RT ML-estimated Debye temperature θ_D of V₅MgHg₃O₁₅: 326 K